Estimates, from a fitted model

Columns: ML-estimated fundamental band gap [eV]; ML-estimated coefficient of linear thermal expansion [×10⁻⁶ K⁻¹]; ML-estimated formation enthalpy [eV/at.]; ML-estimated relative permittivity
ZnSnP0.73Sb1.27, 0.62 8.3 -0.17 17.2
Ca2Ag0.25Pb0.75, 0.47 20.5 -0.54 20.4
Ba0.95Eu0.05Cd2As2, 0.61 14.5 -0.73 21.3
ScH3, 2.38 13.7 -0.52 18.7
Pnma As2Pt0.45S2.55, 1.40 18.0 -0.28 16.9
SnS0.6Se0.4, 0.99 15.3 -0.50 29.6
GaN0.2P0.8, 1.87 5.7 -0.48 11.8
Ti0.99Fe0.01O2, 3.16 7.0 -3.25 58
Fe3SbO7, 2.17 8.0 -1.66 17.6
AgAl0.88Ga0.12Te2, 2.07 7.5 -0.42 9.2
CrAsS, 0.71 12.2 -0.58 16.0
Cr(SbSe2)2, 0.62 14.4 -0.40 42.7
P4/nmm La0.7Nd0.3OI, 4.48 18.1 -3.03 13.8
AlTl6PS13, 1.99 20.8 -0.42 17.3
Ba2As1.65Sb0.35S5, 2.04 17.1 -1.23 14.4
Hf0.9Zr0.1NCl0.7, 3.05 9.6 -2.05 16.7